# ML estimates for real and hypothetical materials (not simulated directly)

ML-HSE06 gives Cs7NaLi4Ag4Se7S [P2_1] an estimated bandgap energy of 2.61 eV.